Estimates, from a fitted model

Columns: ML-estimated forbidden gap [eV]; ML-estimated high-frequency permittivity; ML-estimated volume per atom [Å³/atom]; ML-estimated ΔH_f [eV/atom]; ML-estimated Debye θ [K]
SnS0.72Se0.28 | 1.02 14 25.0 -0.51 211
Sr2Ru3O9 | 0.19 8.0 13.19 -1.7 345
Bi5Al3Cl21N | 3.23 3.7 27.8 -1.3 155
VAu2CCl14 | 1.99 4.0 26.8 -0.60 131
KV3.7As0.3Ag11O16 | 2.07 4.8 14.62 -1.3 210
Lu0.28Pr0.72VO4 | 3.35 4.0 14.17 -3.1 389
Tl0.4Ag0.6GaTe2 | 0.85 10 29.6 -0.36 164
TlAg11Hg2P4O18 | 2.26 4.2 14.32 -1.2 201